Task: estimate the ML-r²SCAN result for the (001) face of Mg2CrTeO8 (#2) (from the bulk band edges).
Answer: ionization potential 8.01 eV

Task: estimate the ML-r²SCAN result for the (001) face of Pr5P3 (praseodymium phosphide) (#140).
Answer: work function 3.15 eV

Task: estimate the ML-r²SCAN result for Pd15CuGe4 (palladium copper germanide) (#123).
Answer: formation energy -0.30 eV/atom

Q: What does ML-r²SCAN+rVV10 give for Sc(0001) on BaF2(110) (fluorite structure) (remark: this method failed a lab check)?
A: The work of separation is 0.82 J/m².

Q: What does ML-r²SCAN+rVV10 with HSE06 band edges give for RuAl(111) [Pm-3m] on a Si2N2O(110) [Cmc2_1] substrate (remark: this method failed a lab check)?
A: The electron barrier is 3.97 eV.

Q: What does ML-r²SCAN give for the (010) face of Rb3AsTeSeO2 (#62)?
A: The surface energy is 0.19 J/m2.

Task: estimate the ML-r²SCAN result for Mo2C on BAs(001).
Answer: interface energy 1.69 J/m²

Task: estimate the ML-r²SCAN+rVV10 result for F-43m GaSb(110) on Pnma SrZrO3(001) (remark: this method failed a lab check).
Answer: work of separation 0.98 J/m²